Estimated by a model fitted to DFT

formula	theory	remark	work of interfacial separation [J/m2]
Fm-3m ThP(100) on P63/mmc Os(0001)	ML-predicted r2SCAN+rVV10	-	3.21
tetragonal Rb<sub>2</sub>HgO<sub>2</sub> (001)/monoclinic Sc<sub>2</sub>Si<sub>2</sub>O<sub>7</sub> (010) interface	ML-predicted r2SCAN+rVV10	-	1.01
B2 SmRh (111)/hexagonal Cd (0001) interface	ML-predicted r2SCAN+rVV10	-	2.13
face-centered cubic Pt (100)/tetragonal Bi<sub>2</sub>O<sub>2</sub>Te (112) interface	ML-predicted r2SCAN+rVV10	this method failed a lab check: work of separation	2.24
Cmcm ScGe(010) on Pnma Ru2Si(010)	ML-predicted r2SCAN+rVV10	-	3.09
full-Heusler Co<sub>2</sub>MnAl (100)/cubic ScAs (100) interface	ML-predicted r2SCAN+rVV10	-	3.04
tetragonal Mo<sub>2</sub>N (001)/orthorhombic CaTi<sub>2</sub>O<sub>4</sub> (001) interface	ML-predicted r2SCAN+rVV10	-	2.36
3C-Ag (100)/fcc Cu (111) interface	ML-predicted r2SCAN+rVV10	-	2.58
rhombohedral B<sub>13</sub>C<sub>2</sub> (01-12)/hexagonal Pt<sub>2</sub>B (10-10) interface	ML-predicted r2SCAN+rVV10	-	3.7
cubic ScPt<sub>3</sub> (100)/α-B<sub>6</sub>O (0001) interface	ML-predicted r2SCAN+rVV10	this method failed a lab check: work of separation	3.9
B2 HoHg (111)/hexagonal Nb<sub>4</sub>AlC<sub>3</sub> (0001) interface	ML-predicted r2SCAN+rVV10	-	3.16
A15 Cr<sub>3</sub>Si (100)/B35 CoSn (0001) interface	ML-predicted r2SCAN+rVV10	-	4.56
tetragonal WSi<sub>2</sub> (110)/hexagonal Ti<sub>2</sub>InN (0001) interface	ML-predicted r2SCAN+rVV10	-	4.91
L12 Ni<sub>3</sub>Si (110)/monoclinic CoGe (110) interface	ML-predicted r2SCAN+rVV10	-	3.83
F-43m NbRuSb(100) on Pm-3m BaZrO3(100)	ML-predicted r2SCAN+rVV10	-	1.41
tetragonal TaAs (103)/rhombohedral NaTmS<sub>2</sub> (0001) interface	ML-predicted r2SCAN+rVV10	this method failed a lab check: work of separation	0.31
hexagonal MoSe<sub>2</sub> (0001)/cubic NaCl (100) interface	ML-predicted r2SCAN+rVV10	-	0.26
orthorhombic Fe<sub>3</sub>C (110)/rhombohedral KSmS<sub>2</sub> (10-14) interface	ML-predicted r2SCAN+rVV10	this method failed a lab check: work of separation	1.46
cubic ZrMo<sub>2</sub> (111)/hexagonal TaSi<sub>2</sub> (0001) interface	ML-predicted r2SCAN+rVV10	-	5.18
cubic Mo<sub>3</sub>Ge (100)/L12 NbRh<sub>3</sub> (100) interface	ML-predicted r2SCAN+rVV10	-	4.38
face-centered cubic Pd (100)/rhombohedral KHoS<sub>2</sub> (0001) interface	ML-predicted r2SCAN+rVV10	this method failed a lab check: work of separation	0.48
rhombohedral RbLaO<sub>2</sub> (10-14)/rutile-type CoF<sub>2</sub> (100) interface	ML-predicted r2SCAN+rVV10	-	0.61
orthorhombic SrHfO<sub>3</sub> (001)/orthorhombic BiInO<sub>3</sub> (010) interface	ML-predicted r2SCAN+rVV10	-	2.53
CrB-type NiB (111)/hexagonal NbN (10-10) interface	ML-predicted r2SCAN+rVV10	-	1.98